Machine-learning estimates, not calculations

Crystal, Symmetry, Case, Method, Result
4H-carborundum, -, Be-Fe pair (Be_Si–Fe_C), estimated HSE06, binding energy (positive if they attract) (between neutral defects) 4.45 eV
monoclinic hafnium(IV) oxide, -, F-Fe pair (F_O–Fe_Hf), ML-predicted HSE06, binding energy (positive if they attract) (F_O(+1) + Fe_Hf(0) → F_O–Fe_Hf(+1)) 0.18 eV
α-quartz silicon(IV) oxide, -, As-Y pair (As_Si–Y_Si), surrogate HSE06, binding energy (positive if they attract) (As_Si(-1) + Y_Si(-1) → As_Si–Y_Si(-2)) -0.36 eV
m-zirconium(IV) oxide, -, H-N pair (Hᵢ–Nᵢ), ML-estimated HSE06, binding energy (positive if they attract) (H_i(+1) + N_i(+2) → H_i–N_i(+3)) -0.1 eV
alpha-aluminum(III) oxide, "R3̄c, No. 167", Fe-Sc pair (Fe_Al–Sc_Al), surrogate HSE06, binding energy (positive if they attract) (Fe_Al(0) + Sc_Al(0) → Fe_Al–Sc_Al(0)) 0.14 eV
germanium-I, -, N-Be pair (N_Ge–Beᵢ), ML-predicted HSE06, binding energy (positive if they attract) (between neutral defects) 1.98 eV
wurtzite AlN, P63mc, Li on Al's site next to P on Al's site, ML-estimated HSE06, binding energy (positive if they attract) (Li_Al(-2) + P_Al(+2) → Li_Al–P_Al(0)) 2.38 eV
2H-WSe2, P63/mmc, Si on W's site next to Ta on W's site, ML-estimated HSE06, binding energy (positive if they attract) (between neutral defects) 0.1 eV
wurtzite gallium mononitride, "P6₃mc, No. 186", Ta-Be pair (Ta_Ga–Beᵢ), ML-estimated HSE06, binding energy (positive if they attract) (Ta_Ga(0) + Be_i(+2) + 2 e⁻ → Ta_Ga–Be_i(0)) 0.79 eV
monoclinic HfZrO₄ (hafnium zirconate), "Pc, No. 7", "Ta-K pair (Ta_Hf–Kᵢ), alloy in an ordered configuration", estimated HSE06, binding energy (positive if they attract) (Fermi level at mid-gap) 0.02 eV